Estimated by a model fitted to DFT

{"formula": "cubic SrPd2(100)/orthorhombic cobalt monoboride (210)", "xc": "ML-estimated r2SCAN+rVV10", "work of interfacial separation [J/m²]": 2.9}
{"formula": "cubic rubidium sulfide (111)/4H-CdBr2(0001) [4H polytype]", "xc": "ML-estimated r2SCAN+rVV10", "work of interfacial separation [J/m²]": 0.2}
{"formula": "cubic scandium trialuminide (100)/tetragonal tin(110)", "xc": "ML-estimated r2SCAN+rVV10", "work of interfacial separation [J/m²]": 1.7}
{"formula": "Fe(110) on KCl(001) (rock salt structure)", "xc": "ML-estimated r2SCAN+rVV10", "remark": "this method failed a lab check: a work of adhesion's change between two substrates", "work of separation (WoS) [J/m²]": 0.4}
{"formula": "chalcopyrite-type CuPN2(100)/tetragonal Rb2HgO2(110)", "xc": "ML-estimated r2SCAN+rVV10", "work of interfacial separation [J/m²]": 1.1}
{"formula": "C-type praseodymium(III) oxide (110)/tetragonal InGaP2(112) [zincblende (110)]", "xc": "ML-estimated r2SCAN+rVV10", "work of interfacial separation [J/m²]": 1.4}
{"formula": "orthorhombic copper germanium telluride (010)/trigonal SrMg2N2(10-11)", "xc": "ML-estimated r2SCAN+rVV10", "remark": "this method failed a lab check: work of separation", "work of interfacial separation [J/m²]": 0.7}
{"formula": "C2/m Ni3Sn4(100) on Pnma Ir2Si(100)", "xc": "ML-estimated r2SCAN+rVV10", "work of interfacial separation [J/m²]": 3.9}
{"formula": "tantalum nitride (10-10) [P-62m]/antiperovskite Ti3AlN(111)", "xc": "ML-estimated r2SCAN+rVV10", "work of interfacial separation [J/m²]": 6}
{"formula": "orthorhombic Nb5B6(010)/tetragonal niobium arsenide (101)", "xc": "ML-estimated r2SCAN+rVV10", "work of interfacial separation [J/m²]": 3.7}
{"formula": "tetragonal titanium aluminide (110)/monoclinic alumina(100)", "xc": "ML-estimated r2SCAN+rVV10", "remark": "this method failed a lab check: work of separation", "work of interfacial separation [J/m²]": 1}
{"formula": "tetragonal niobium phosphide (001)/FeB-type zirconium monogermanide (001)", "xc": "ML-estimated r2SCAN+rVV10", "work of interfacial separation [J/m²]": 3.4}
{"formula": "P63/m Nb3Se4(11-20) on Fd-3m C(100)", "xc": "ML-estimated r2SCAN+rVV10", "remark": "this method failed a lab check: work of separation", "work of interfacial separation [J/m²]": 1.4}
{"formula": "hexagonal AuSn(0001)/δ-Ni2Si(001)", "xc": "ML-estimated r2SCAN+rVV10", "work of interfacial separation [J/m²]": 2.7}
{"formula": "orthorhombic Ag3Sn(001)/fcc gold(100)", "xc": "ML-estimated r2SCAN+rVV10", "work of interfacial separation [J/m²]": 2.1}
{"formula": "tetragonal VNi3(001)/AlB2-type ytterbium disilicide (11-21)", "xc": "ML-estimated r2SCAN+rVV10", "work of interfacial separation [J/m²]": 3.5}